Estimated by a model fitted to DFT

Within surrogate HSE06 hybrid DFT, the K(Si)-Sc(Si) complex in low quartz (SiO₂) is found to have a pairing energy (isolated defects minus complex) for p-type limit, EF = Ev of 0.38 eV.
The Cd(Al)-Sc(Al) complex in wurtzite AlN was studied in ML-estimated HSE06 hybrid DFT, where its pairing energy (isolated defects minus complex) for Cd(Al)[0] + Sc(Al)[0] → (Cd(Al)-Sc(Al))[0] equals 0.07 eV.
Within ML-HSE06 hybrid DFT, the Li(Ga)-Se(N) complex in wurtzite GaN is found to have a pairing energy (isolated defects minus complex) for p-type limit, EF = Ev of 1.28 eV.
Sb at a substitutional site complexed with an interstitial vanadium atom in diamond cubic Si [No. 227] was studied in ML-predicted HSE06 hybrid DFT, where its pairing energy (isolated defects minus complex) for Sb(Si)[+] + vanadiumᵢ[0] + e⁻ → (Sb(Si)-vanadiumᵢ)[0] equals 0.34 eV.